Machine-learning estimates, not calculations

At the ML-r2SCAN+rVV10 level, a film of cubic MgPd(110) on fcc Cu(110) shows an interfacial work of separation of 2.86 J m-2.
According to ML-r2SCAN+rVV10, a film of hexagonal Co(10-10) on rhombohedral CaCO3(10-14) (remark: this method failed a lab check: work of separation) has an interfacial work of separation of 1.16 J m-2.
At the ML-r2SCAN+rVV10 level, a film of cubic FeS2(100) on orthorhombic InPO4(011) shows an interfacial work of separation of 0.85 J m-2.
At the ML-r2SCAN+rVV10 level, Ag(111) in contact with KBr(110) (rock salt type) (remark: this method failed a lab check: a work of adhesion's change between two substrates) shows an interfacial work of separation of 0.41 J m-2.
According to ML-r2SCAN+rVV10, a film of 4H SiC(0001)A on cubic ZrO2(111) has an interfacial work of separation of 2.24 J m-2.
At the ML-r2SCAN+rVV10 level, P63/mcm Ta5N6(10-10) on I-4 Cu2ZnSnS4(100) (remark: this method failed a lab check: work of separation) shows an interfacial work of separation of 2.33 J m-2.
According to ML-r2SCAN+rVV10, a film of full-Heusler Co2MnSn(100) on orthorhombic FeB(110) has an interfacial work of separation of 4.49 J m-2.
According to ML-r2SCAN+rVV10, Pm-3m SrHg(110) on Im-3m Li(110) has an interfacial work of separation of 1.03 J m-2.
At the ML-r2SCAN+rVV10 level, a film of hexagonal WSe2(0001) on monoclinic BaBiO3(111) shows an interfacial work of separation of 0.32 J m-2.
At the ML-r2SCAN+rVV10 level, CoAl(110) in contact with SiC(10−10) (4H structure) (remark: this method failed its lab check) shows an interfacial work of separation of 2.97 J m-2.
At the ML-r2SCAN+rVV10 level, a film of tetragonal Mo5Si3(110) on hexagonal CdS(11-20) (remark: this method failed a lab check: work of separation) shows an interfacial work of separation of 2.02 J m-2.
According to ML-r2SCAN+rVV10, Pm-3m MgAg(111) on Fd-3m LaRh2(111) has an interfacial work of separation of 2.43 J m-2.
According to ML-r2SCAN+rVV10, a film of orthorhombic Pt2Ge3(100) on cubic TaN(100) has an interfacial work of separation of 2.17 J m-2.
According to ML-r2SCAN+rVV10, a film of tetragonal Cr5B3(001) on cubic SrTiO3(110) (remark: this method failed a lab check: work of separation) has an interfacial work of separation of 2.64 J m-2.
According to ML-r2SCAN+rVV10, a film of tetragonal FePt(101) on B3 BeTe(111)B (remark: this method failed a lab check: work of separation) has an interfacial work of separation of 1.14 J m-2.
At the ML-r2SCAN+rVV10 level, Imm2 Cu2SnTe3(010) on Fd-3m NdPt2(110) shows an interfacial work of separation of 1.71 J m-2.